Estimated by a model fitted to DFT

{"compound": "film of MgPdF6(0001) on hexagonal BN(0001)", "method": "estimated r2SCAN+rVV10", "W_sep [J/m^2]": 0.61}
{"compound": "film of LaSn3(100) on AlInP2(112) [zincblende (110)]", "method": "estimated r2SCAN+rVV10", "remark": "this method failed a lab check: work of separation", "W_sep [J/m^2]": 1.13}
{"compound": "film of VB2(10-12) on Ba3P4(110)", "method": "estimated r2SCAN+rVV10", "remark": "this method failed a lab check: work of separation", "W_sep [J/m^2]": 2.15}
{"compound": "film of LiTl(110) on W5Si3(110)", "method": "estimated r2SCAN+rVV10", "W_sep [J/m^2]": 2.18}
{"compound": "film of Pt(100) on BaAg5(0001)", "method": "estimated r2SCAN+rVV10", "W_sep [J/m^2]": 3.24}
{"compound": "Pm-3m YbIn(111) on Fm-3m Co2MnSi(111)", "method": "estimated r2SCAN+rVV10", "W_sep [J/m^2]": 3.14}
{"compound": "P63/mmc Hf(0001) on P4/mmm MnIr(110)", "method": "estimated r2SCAN+rVV10", "W_sep [J/m^2]": 4.91}
{"compound": "film of GdGaO3(100) on Ca2Sn(001)", "method": "estimated r2SCAN+rVV10", "W_sep [J/m^2]": 1.38}
{"compound": "film of V6Si5(011) on BaSe3(100)", "method": "estimated r2SCAN+rVV10", "remark": "this method failed a lab check: work of separation", "W_sep [J/m^2]": 2.04}
{"compound": "film of LuPd(111) on TiS3(001)", "method": "estimated r2SCAN+rVV10", "remark": "this method failed a lab check: work of separation", "W_sep [J/m^2]": 2.07}
{"compound": "film of TbHg(110) on MoP(10-11)", "method": "estimated r2SCAN+rVV10", "W_sep [J/m^2]": 3}
{"compound": "film of MgB2(10-11) on cubic ZrO2(111)", "method": "estimated r2SCAN+rVV10", "remark": "this method failed a lab check: work of separation", "W_sep [J/m^2]": 1.31}
{"compound": "film of AuSn4(110) on Zr2InN(0001)", "method": "estimated r2SCAN+rVV10", "W_sep [J/m^2]": 3.04}
{"compound": "Pm-3m ScPt3(111) on P63/mmc GaSe(0001)", "method": "estimated r2SCAN+rVV10", "remark": "this method failed a lab check: work of separation", "W_sep [J/m^2]": 0.94}
{"compound": "film of AuSn(10-11) on ThOTe(001)", "method": "estimated r2SCAN+rVV10", "remark": "this method failed a lab check: work of separation", "W_sep [J/m^2]": 0.65}
{"compound": "film of Ba3In2O6(001) on Li3P(0001)", "method": "estimated r2SCAN+rVV10", "W_sep [J/m^2]": 0.99}
{"compound": "film of Cu6Sn5(001) on ErMg(110)", "method": "estimated r2SCAN+rVV10", "W_sep [J/m^2]": 2.59}
{"compound": "Fm-3m K2Se(111) on P4/nmm ThOS(001)", "method": "estimated r2SCAN+rVV10", "W_sep [J/m^2]": 0.23}
{"compound": "film of ThTe(100) on ZrS(001)", "method": "estimated r2SCAN+rVV10", "W_sep [J/m^2]": 1.89}
{"compound": "Re(0001)/Ti-terminated CaTiO3(010) (orthorhombic perovskite structure) interface", "method": "estimated r2SCAN+rVV10", "remark": "this method failed a lab check: a work of adhesion's change between two substrates", "W_sep [J/m^2]": 1.68}
{"compound": "film of ZrH2(101) on Pd(110)", "method": "estimated r2SCAN+rVV10", "W_sep [J/m^2]": 3.59}
{"compound": "film of P(010) on CdCN2(01-12)", "method": "estimated r2SCAN+rVV10", "W_sep [J/m^2]": 0.38}
{"compound": "film of WC(10-10) on PdS2(001)", "method": "estimated r2SCAN+rVV10", "remark": "this method failed a lab check: work of separation", "W_sep [J/m^2]": 0.83}
{"compound": "film of NbAs(001) on Nb5Ge3(110)", "method": "estimated r2SCAN+rVV10", "W_sep [J/m^2]": 4.48}